Q: What does ML-hybrid DFT (HSE06) give for the (101) surface of AgSn(SO4)2 (C2/m) (from the bulk band edges)?
A: The ionization energy is 7.67 eV.

Task: estimate the ML-DFT (r2SCAN) result for Rh₂Ir intermetallic (Cmcm).
Answer: rigidity modulus 173 GPa

Task: estimate the ML-DFT (r2SCAN) result for the Ir₂P/AlGaN₂(0001̄) interface.
Answer: interfacial energy 1.78 J/m²

Task: estimate the ML-DFT (r2SCAN) result for CaMg₂SbAs (I4/mmm).
Answer: static relative permittivity 18.9

Q: What does ML-r²SCAN with HSE06 band edges give for V3Ir on β-Ga2O3(100) (remark: this method failed a lab check)?
A: The n-SBH is 0.27 eV.

Task: estimate the ML-DFT (r2SCAN) result for Fe₂Ru₃Al intermetallic (P3̄m1).
Answer: bulk modulus B_0 236 GPa

Task: estimate the ML-r²SCAN+rVV10 result for Ba₂Ce₃O₈ (barium cerium oxide) (C2/m).
Answer: estimated energy gap 2.45 eV

Q: What does ML-DFT (r2SCAN) give for the Ge–La exchange defect in La₂V₂Ge₃ (lanthanum vanadium germanide) (P6̄m2) (charge: 0)?
A: The formation energy of a pair of neighbouring anti-site defects is 4.14 eV.

Q: What does ML-r²SCAN with HSE06 band edges give for RhO2 on InGaP2(001) (remark: this method failed a lab check)?
A: The n-SBH is 1.07 eV.

Task: estimate the ML-DFT (r2SCAN) result for NaGaW₂O₈ (sodium gallium tungsten oxide) (P2/c).
Answer: bulk modulus B_0 112 GPa

Q: What does ML-DFT (r2SCAN) give for Al₄AsP₃ (I4̄2d)?
A: The average linear thermal expansion coefficient at room temperature is 3.7 ppm/K.

Q: What does ML-DFT (r2SCAN) give for Ba2CaCdSn4Sb8 (P-1)?
A: The plasma frequency ω_p is 1.40 eV.